Machine-learning estimates, not calculations

β-Si3N4 [P63/m], P on the Si site beside Ge replacing a Si atom by ML-predicted HSE06 => equilibrium binding energy at mid-gap 0.05 eV
Si2N2O [Cmc21], P on N's site next to interstitial C by ML-predicted HSE06 => pair binding energy at total charge +1 0.88 eV
Hf0.5Zr0.5O2 in hafnia's polar orthorhombic form, with Hf and Zr in alternate (001) planes, As on O's site next to Ta on Hf's site by ML-estimated HSE06 => binding energy of the pair in charge state 0 0.71 eV
crystalline InGaZnO4, with Ga and Zn ordered in rows, La on Ga's site next to a vacancy of Zn by ML-predicted HSE06 => fixed-charge binding energy for La_Ga(0) + v_Zn(0) → La_Ga–v_Zn(0) 0.99 eV